Estimates, from a fitted model

Columns: ML-estimated fundamental gap [electronvolts]; ML-estimated average atomic volume [Å³]
Ca2Sr2Sb2O: 1.36 27.5
Cr1.4In0.6Se3: 0.92 21.9
Al0.61Ga0.39N: 4.77 10.82
Zn0.98Co0.02S: 3.61 19.81
LiAl6Si: 1.13 17.53
Tl2InAlSe4: 1.59 27.2
Cs3AlAs2S2O6: 3.74 21.7
Ba3Ge3Mo2O12: 2.38 15.36
BaZr0.9Ge0.1F6: 8.37 14.57
Cd0.96Hg0.04Zn4Se4S: 2.43 23.2
Cu2GeCl3: 2.46 21.3
RbGd2Ag3Se5: 1.70 25.9
AlMg2O6Ta: 5.33 10.07
Eu5Mn3I4Cl27: 2.48 29.2
MnFe2O5: 1.56 10.47
PrTmS3: 2.24 22.9
SrB2Se5.99S0.01: 2.20 23.5
Ti0.4V0.6O3: 2.12 14.98
CdAg2GeTe4: 0.73 31.0
KTmO2: 6.08 15.56
Si0.9Ge0.1B3: 2.05 10.39
AlH3YCl3 (space group Pbca): 5.45 19.23
BaCuAsSe3: 1.64 26.5
Ba3Sn0.8Bi2.2Se8 (space group Pnma): 0.73 30.7